## Ge(100)/Ru2P interface
ML-r2SCAN meta-GGA results
interface energy: 0.8 J/m²